Task: estimate the ML-r2SCAN meta-GGA result for the chromium–silicon anti-site defect pair in rhombohedral Cr6 Ru1 Si2 Tm1 (R3, no. 146) (charge: 0).
Answer: antisite pair formation energy (nearby sites) 1.20 eV

Q: What does ML-r2SCAN meta-GGA give for the magnesium–indium anti-site defect pair in tetragonal Ag1 In1 Mg1 Se3 (P-4, no. 81) (charge: 0)?
A: The antisite pair formation energy (nearby sites) is 0.40 eV.

Q: What does ML-r2SCAN meta-GGA give for the aluminum–cobalt anti-site defect pair in orthorhombic Al6 Co1 (Cmcm, no. 63) (charge: 0)?
A: The antisite pair formation energy (nearby sites) is 1.66 eV.

Q: What does ML-r2SCAN meta-GGA give for the strontium–iron anti-site defect pair in monoclinic Fe2 O8 Sr3 (C2/m, no. 12) (charge: 0)?
A: The antisite pair formation energy (nearby sites) is 4.11 eV.